A fitted model's guesses for possibly hypothetical materials (not simulated directly)

RbTlPdSe4 (P21/m) by ML-r2SCAN+rVV10 shifted to the HSE06 gap => onset of direct absorption at 10 per μm 1.63 eV
LuNaTe₂ (P3̄m1, trigonal) by ML-r2SCAN shifted to the HSE06 gap+SOC => onset of direct absorption at 10 per μm 2.73 eV
Ca2PdZrO6 (Fm-3m) by ML-r2SCAN shifted to the HSE06 gap => onset of direct absorption at 10 per μm 3.79 eV
C₄H₁₇MnBr₃O₁₀S (P1̄, triclinic) by ML-r2SCAN+U+rVV10 shifted to the HSE06 gap => onset of direct absorption at 10 per μm 6.40 eV
SrSeO₃ (R3c, rhombohedral) by ML-r2SCAN shifted to the HSE06 gap => onset of direct absorption at 10 per μm 5.67 eV
Ba₃YU₂O₉ (Cm, monoclinic) by ML-r2SCAN+U shifted to the HSE06 gap => onset of direct absorption at 10 per μm 3.56 eV
Ca3Pu2HfN6 (C2/m) by ML-r2SCAN shifted to the HSE06 gap => onset of direct absorption at 10 per μm 1.52 eV
GaTiIn₂O₆ (R3, rhombohedral) by ML-r2SCAN+U shifted to the HSE06 gap => onset of direct absorption at 10 per μm 2.21 eV
C₁₂H₂₀OAs₄ (Cm, monoclinic) by ML-r2SCAN+rVV10 shifted to the HSE06 gap => onset of direct absorption at 10 per μm 4.37 eV
Cs3SrBa2F9 (P-3m1) by ML-r2SCAN shifted to the HSE06 gap => onset of direct absorption at 10 per μm 9.02 eV
Na₂WF₆ (P4₂/mnm, tetragonal) by ML-r2SCAN+U shifted to the HSE06 gap => onset of direct absorption at 10 per μm 6.44 eV
Cs₈Hf₃TeS₈O₃₅ (P1̄, triclinic) by ML-r2SCAN shifted to the HSE06 gap => onset of direct absorption at 10 per μm 5.90 eV
Sr3Ca3As4 (Pbcm) by ML-r2SCAN+rVV10 shifted to the HSE06 gap => onset of direct absorption at 10 per μm 2.48 eV
TiSnO4 (I41md) by ML-r2SCAN+U shifted to the HSE06 gap => onset of direct absorption at 10 per μm 4.50 eV
CsCu3Se2 (C2/m) by ML-r2SCAN shifted to the HSE06 gap => onset of direct absorption at 10 per μm 2.52 eV
FrInS₂ (C222, orthorhombic) by ML-r2SCAN shifted to the HSE06 gap+SOC => onset of direct absorption at 10 per μm 3.85 eV
Sr₃OF₁₁ (P1, triclinic) by ML-r2SCAN+U+rVV10 shifted to the HSE06 gap => onset of direct absorption at 10 per μm 2.97 eV
CaSb2H2F14 (Pnma) by ML-r2SCAN shifted to the HSE06 gap => onset of direct absorption at 10 per μm 8.50 eV
SrV₂SnS₄ (P3₁21, trigonal) by ML-r2SCAN shifted to the HSE06 gap => onset of direct absorption at 10 per μm 1.50 eV
Tl₃Ge₂Br₄I₃ (Imm2, orthorhombic) by ML-r2SCAN+rVV10 shifted to the HSE06 gap => onset of direct absorption at 10 per μm 2.20 eV
SrBr₂ (Pnma, orthorhombic) by ML-r2SCAN shifted to the HSE06 gap => onset of direct absorption at 10 per μm 6.60 eV
NaGeHf₂F₁₁ (P1̄, triclinic) by ML-r2SCAN+U shifted to the HSE06 gap => onset of direct absorption at 10 per μm 6.69 eV
SrPt₄As₆ (C2/c, monoclinic) by ML-r2SCAN shifted to the HSE06 gap+SOC => onset of direct absorption at 10 per μm 1.36 eV
ordered Cs₁.₅KLi₀.₅As (P6₃/mmc, hexagonal) by ML-r2SCAN+rVV10 shifted to the HSE06 gap => onset of direct absorption at 10 per μm 1.94 eV
Zn₄B₆O₁₃ (I4̄3m, cubic) by ML-r2SCAN shifted to the HSE06 gap => onset of direct absorption at 10 per μm 6.69 eV
Y₇RhBr₁₂ (R3̄, rhombohedral) by ML-r2SCAN+rVV10 shifted to the HSE06 gap => onset of direct absorption at 10 per μm 0.77 eV
POF (P4/nmm) by ML-r2SCAN+rVV10 shifted to the HSE06 gap => onset of direct absorption at 10 per μm 5.23 eV
CdAl4As4Se (R3m) by ML-r2SCAN shifted to the HSE06 gap => onset of direct absorption at 10 per μm 3.33 eV
AsH₈C₁₅O₂F₃ (Cc, monoclinic) by ML-r2SCAN+rVV10 shifted to the HSE06 gap => onset of direct absorption at 10 per μm 4.40 eV
Dy₂O₃ (C2/m, monoclinic) by ML-r2SCAN shifted to the HSE06 gap => onset of direct absorption at 10 per μm 6.43 eV
Fr₃ZrP₂I₂Cl₁₁ (P2/c, monoclinic) by ML-r2SCAN+rVV10 shifted to the HSE06 gap => onset of direct absorption at 10 per μm 3.43 eV
Si₂₀H₁₆Cl₂Se₄ (P1̄, triclinic) by ML-r2SCAN+rVV10 shifted to the HSE06 gap => onset of direct absorption at 10 per μm 3.04 eV